AgAcSnSeS2 (Cmcm) / ML-r²SCAN / predicted SOC-corrected minimum direct gap 1.72 eV
rhombohedral Sn2O3 (#148) / ML-HSE / predicted SOC-corrected minimum direct gap 3.79 eV
tetragonal AlTh2CeBa6As9 (#139) / ML-r²SCAN+rVV10 / predicted SOC-corrected minimum direct gap 0.40 eV
monoclinic Na2PbO6H6 (#14) / ML-r²SCAN / predicted SOC-corrected minimum direct gap 2.92 eV
monoclinic AgSnO5Ta (#15) / ML-HSE / predicted SOC-corrected minimum direct gap 3.39 eV
tetragonal AgLu6YSe2O20 (#82) / ML-r²SCAN / predicted SOC-corrected minimum direct gap 1.82 eV
triclinic Ca6S5Se (#2) / ML-HSE / predicted SOC-corrected minimum direct gap 3.73 eV
rhombohedral Tl6TeO6 (#148) / ML-r²SCAN / predicted SOC-corrected minimum direct gap 2.08 eV
trigonal CsGaSe2O8 (#147) / ML-HSE / predicted SOC-corrected minimum direct gap 5.50 eV
monoclinic BeHfSi6N10 (#10) / ML-HSE / predicted SOC-corrected minimum direct gap 3.71 eV
tetragonal BiAgOSe (#129) / ML-HSE / predicted SOC-corrected minimum direct gap 1.00 eV
hexagonal AlO4N (#169) / ML-HSE / predicted SOC-corrected minimum direct gap 5.59 eV